{"compound": "La5Cu3", "space_group": "I4/mcm", "method": "ML-r2SCAN", "G-modulus [GPa]": 10.3}